Neural-network predictions for real and hypothetical materials

| compound | space group | case | functional | remark | result |
|---|---|---|---|---|---|
| NaCa$_{2}$SbO | P4/mmm | - | ML-HSE06 with spin-orbit coupling where it matters, averaged at 300 K, over all directions | - | avg. m$_{h}$* at the HSE06 level 0.200 mₑ |
| BeIn$_{6}$TeS$_{9}$ | I$\bar{4}$ | interstitial hydrogen (H$_{i}$) | an ML model of the study of a defect (r2SCAN+rVV10, against HSE06's band edges, with one trapped carrier's self-interaction removed) | further charges may be stable | mid-gap defect formation energy in the most favourable chemical-potential limit 0.67 eV |
| Te$_{7}$SeO$_{16}$ | C2/m | - | ML-r2SCAN+rVV10 | - | elastic shear modulus 29.7 GPa |
| LaGaAl | P-6m2 | - | ML-r2SCAN meta-GGA | - | ω$_{p}$ 3.98 eV |
| beryllium orthosilicate (Be$_{2}$SiO$_{4}$) | P$\bar{4}$2m | T/K = 300 | ML-r2SCAN+U | - | κ$_{L}$ (isotopically pure) 96 W/mK |
| HfSiO$_{4}$(110) covered by PbS(100) | - | - | ML-r2SCAN+rVV10 | this method failed a lab check | ideal work of separation 0.41 J/m2 |
| CuIn$_{2}$S$_{4}$ | P$\bar{3}$m1 | - | ML-r2SCAN+rVV10 | - | elastic shear modulus 16.1 GPa |
| K$_{4}$RaSb$_{2}$ | P$\bar{1}$ | - | ML-r2SCAN+rVV10 | - | effective mass (holes) 3.7 mₑ |